Within an ML model of the study of a defect (r²SCAN, against HSE06's band edges, with one trapped carrier's self-interaction removed), magnesium at an interstitial site in calciotantite (CaO11Ta4) (remark: further charges may be stable) is found to have an E_form (mid-gap Fermi level, growth conditions favoring the defect) of -1.49 eV.
The barium–bismuth anti-site defect pair in BaBiCuS3 [Cmcm, no. 63] (charge: 0) was studied in ML-r²SCAN, where its close anti-site pair energy equals 1.10 eV.
Within ML-HSE06 + SOC, the AlxGa1−xP (x = 0.6875)/Cd0.875Mg0.125S0.3125Se0.6875 heterojunction on AlAs0.9375Sb0.0625(001) (remark: this method failed a lab check) is found to have a valence band discontinuity ΔEv (positive if higher in Al0.6875Ga0.3125P) of 0.36 eV.
Within ML-r²SCAN+rVV10, Bi2CuS5Tl [P21/m, no. 11] is found to have a formation energy of -0.34 eV atom⁻¹.
Within ML-r²SCAN+rVV10, R-3m Ca2AsI(10-14) on Im-3m Fe(110) (remark: this method failed a lab check) is found to have a work of separation of 1.57 J/m^2.
BiGaMo2Ta15W6 [P-6m2, no. 187] was studied in ML-r²SCAN+rVV10, where its predicted electronic band gap equals 0.00 eV.
Within ML-r²SCAN, an amorphous SiO2–HfO2 dielectric stack incorporating a layer of Mo–Ge–O with cation fractions of 75% Mo and 25% Ge (remark: a learned potential made the glass; this method failed a lab check; the HfO2 is largely crystalline) is found to have a threshold voltage shift ΔVth of -0.200 V.
The (013) surface of Ni4Co3 [Pnma] was studied in ML-RPBE, where its RPBE ΔE_ads(*H) equals -0.42 eV.
the PbBr2 (001)/tetragonal YSi2 (101) interface was studied in ML-r²SCAN+rVV10 (remark: this method failed a lab check), where its work of separation equals 0.77 J/m^2.
Within ML-HSE06 on a learned potential's paths, nickel vacancy migration in GaLa3NiS7 [P63, no. 173] (ion charge: 2, path: the easiest) is found to have a barrier height for migration of 0.94 eV.
Within ML-r²SCAN, Ga and Ag on each other's sites in Ag13Ga2 [P4/m] (charge: 0) is found to have a close anti-site pair energy of 0.05 eV.
Within ML-r²SCAN+rVV10, the Br6SrTh(001) surface [Pmma, no. 51] is found to have a surface energy γ of 0.23 J/m^2.